Lu2TiSe5 [Pnma], Lu and Ti on each other's sites, charge: 0 by ML-DFT-r2SCAN → antisite pair formation energy (nearby sites) 1.67 eV
Rh [P6$_{3}$/mmc], dilute Si dopant by ML-DFT-r2SCAN → enthalpy of solution from the pure element -1.60 eV
Ce2 Ni2 O25 P4 Sc1 V3 [Fdd2] by ML-DFT-r2SCAN → bulk modulus K 122 GPa
C11H11NO4 [P21], C and N on each other's sites, charge: 0 by ML-DFT-r2SCAN → antisite pair formation energy (nearby sites) 0.90 eV
ordered PbTe$_{0.5}$Se$_{0.5}$ [P$\bar{6}$m2] by ML-r2SCAN and r2SCAN+rVV10 → high-frequency relative permittivity 18.9
interface of Al$_{0.5}$Ga$_{0.5}$As$_{0.9375}$P$_{0.0625}$ with In$_{0.25}$Al$_{0.75}$P on GaAs(001) by ML-HSE06 + spin-orbit coupling (remark: this method failed a lab check) → VBM of the first layer relative to the second layer 0.53 eV
Be4InGaO7 [P63/mmc] by ML-DFT-r2SCAN → direction-averaged coefficient of linear thermal expansion (CLTE) at 300 K 4.7 ppm/°C
Mn1 O3 Zn1 [R$\bar{3}$] by ML-r2SCAN+U → hole effective mass m$_{h}$* 2.75 m₀
P2 S6 Zn1 [C2/c], As$_\text{S}$ by ML-r2SCAN with HSE06 band edges (remark: further charges may be stable) → (+1/0) thermodynamic transition level above the valence band edge 0.64 eV
InBr(111) (Cmcm) grown on Bi$_{2}$Te$_{2}$Se(0001) (R$\bar{3}$m) by ML-r2SCAN+rVV10 (remark: this method failed a lab check) → W$_{sep}$ 0.32 J/m^2
Hf1 Mg1 N2 [R$\bar{3}$m] by ML-evGW0 → estimated electronic band gap 2.53 eV
glassy (K$_{2}$O)$_{0.39}$(SiO$_{2}$)$_{0.374}$(P$_{2}$O$_{5}$)$_{0.163}$(B$_{2}$O$_{3}$)$_{0.073}$ by ML-r2SCAN+rVV10 (remark: a learned potential made the glass) → ΔE$_{form}$ -2.55 eV atom⁻¹